Approximate values from a learned model for materials that may not exist (not simulated directly).

formula & method & interfacial energy [J/m2] \\
\hline
NiAs on 6H-SiC(000-1) & ML-r2SCAN & 1.5 \\
TiCr2 on AlGaAs2(110) & ML-r2SCAN & 0.6 \\
InP(100)–NiSi2 interface & ML-r2SCAN & 0.8 \\
TiZn3 on AlGaN2(000-1) & ML-r2SCAN & 0.2 \\
Zr2Si on InGaP2(110) & ML-r2SCAN & 0.0 \\
InAs(110)–HfMo2 interface & ML-r2SCAN & 0.4 \\
4H-SiC(0001)–CaMg2 interface & ML-r2SCAN & 1.3 \\
Si(110)–ZrNi2Ga interface & ML-r2SCAN & 0.1 \\
GaN(10-10)–TiIr interface & ML-r2SCAN & 0.3 \\
ZnSe(001)–Gd3Si5 interface & ML-r2SCAN & -0.6 \\
6H-SiC(000-1)–PdSn3 interface & ML-r2SCAN & 1.5 \\
InGaP2(001)–TiB interface & ML-r2SCAN & 0.6 \\